# Properties predicted by machine learning for real and hypothetical materials (not simulated directly)

Crystal, Symmetry, Case, Method, Remark, Result
orthorhombic La3Pt5Al6, "Pmmn, orthorhombic", "Pt/Al site exchange, charge: 0", ML-DFT (r2SCAN), -, total energy change on exchanging the positions of two nearby atoms 1.30 eV
Gd2O3(110) [Ia-3]/As2Te3(001) [C2/m] interface, -, -, ML-r2SCAN+rVV10 with HSE06 band edges, 4f levels left out, valence-band edge of Gd2O3 above that of As2Te3 -2.39 eV
tetragonal CsClO4, "P4/nbm, tetragonal", Mn on the Cs site, ML-r2SCAN with HSE06 band edges, further charges may be stable, ε(+/0) − E_v 3.91 eV
triclinic Zn8As3Sb13, "P1, triclinic", temperature: 300, ML-r2SCAN+rVV10, -, "Tr(κ_L)/3 of the isotopically pure material at 300 K (BTE, r2SCAN functional) 8.4 W/m-K"